These calculated values have been blurred a little, so none is exact

A defect pair of a substitutional scandium impurity at the hafnium site and a substitutional scandium impurity at the hafnium site in monoclinic HfO2 [P21/c, #14] was studied in approximate HSE06, where its transition level below conduction band (0/-2) equals 4.34 eV.